Estimates, from a fitted model

Columns: ML-estimated Debye temperature [K]; ML-estimated compression modulus [GPa]; ML-estimated volume per atom V₀ [Å³]; ML-estimated Young's modulus [gigapascals]; ML-estimated coefficient of linear thermal expansion [10⁻⁶/K]
LiNi2 416 116 11.95 134 16
Al<sub>3</sub>Ge 381 74 17.67 86 19
RbCoO<sub>2</sub> 308 62 16.26 72 17
SrCuSi 294 60 22.9 80 15
AlSiMo 591 175 14.27 301 9
Cr<sub>0.4</sub>Fe<sub>0.6</sub> 475 176 11.74 233 14
Sr<sub>9</sub>HfAl<sub>7</sub>Ge<sub>13</sub> 281 56 24.4 80 15
LuTa<sub>6</sub>Ge<sub>6</sub> 376 179 17.09 259 8
WIr<sub>2</sub>Ga 291 285 14.40 281 8
GaCuSb<sub>2</sub> 238 60 24.2 70 11
CaSnP2 274 49.4 25.7 52 9
Rb2Sc2Sb2O7 283 53 17.51 63 15
Co<sub>2</sub>PtSi 336 243 12.05 210 12
Zn<sub>8</sub>Fe<sub>5</sub> (I-43m) 349 115 13.41 132 17
La<sub>0.86</sub>Sm<sub>0.14</sub> 146 28.6 36.6 39.2 8
AsMg 323 54 21.7 76 13